Learned estimates of DFT results for known or invented materials

ML-r²SCAN+rVV10 with HSE06 band edges run on Mo(110)/KMgF3(110) (cubic perovskite structure) finished: ΦBn = 3.11 eV
ML-r²SCAN+rVV10 with HSE06 band edges run on Au(001) on BaF2(110) (fluorite structure) finished: ΦBn = 4.90 eV
ML-r²SCAN+rVV10 with HSE06 band edges run on In(101)/Ca-terminated CaSnO3(010) (orthorhombic perovskite structure) finished: ΦBn = 0.37 eV
ML-r²SCAN+rVV10 with HSE06 band edges run on CuZn(110)/LaAlO3(10−14) (rhombohedral perovskite structure) finished: ΦBn = 1.58 eV
ML-r²SCAN+rVV10 with HSE06 band edges run on In(101) on Y2SiO5(−111) (X2 oxyorthosilicate structure) finished: ΦBn = 2.60 eV
ML-r²SCAN+rVV10 with HSE06 band edges run on Tl(0001) on MgSiN2(010) (β-NaFeO2 structure) finished: ΦBn = 2.83 eV
ML-r²SCAN+rVV10 with HSE06 band edges run on Ce(001)/SrMoO4(112) (scheelite structure) finished: ΦBn = 0.55 eV
ML-r²SCAN+rVV10 with HSE06 band edges run on CoAl(110)/Ta2O5(111) (B-type pentoxide structure) finished: ΦBn = 0.94 eV
ML-r²SCAN+rVV10 with HSE06 band edges run on Cu3Au(111)/Ca-terminated CaZrO3(010) (orthorhombic perovskite structure) finished: ΦBn = 2.28 eV
ML-r²SCAN+rVV10 with HSE06 band edges run on TiN(001)/SrMoO4(001) (scheelite structure) finished: ΦBn = 0.44 eV
ML-r²SCAN+rVV10 with HSE06 band edges run on Cr(110)/YF3(010) (β-YF3 structure) finished: ΦBn = 3.38 eV
ML-r²SCAN+rVV10 with HSE06 band edges run on Nb(110) on ZnAl2O4(001) (spinel structure) finished: ΦBn = 1.87 eV
ML-r²SCAN+rVV10 with HSE06 band edges run on Pb(001) on HfSiO4(101) (zircon structure) finished: ΦBn = 3.62 eV
ML-r²SCAN+rVV10 with HSE06 band edges run on Rh(111)/CaTiO3(100) (orthorhombic perovskite structure) finished: ΦBn = 0.44 eV
ML-r²SCAN+rVV10 with HSE06 band edges run on Ir(111)/SiC(110) (zinc blende structure) finished: ΦBn = 0.90 eV
ML-r²SCAN+rVV10 with HSE06 band edges run on CuAu(101)/SiO2(101) (α-cristobalite structure) finished: ΦBn = 4.11 eV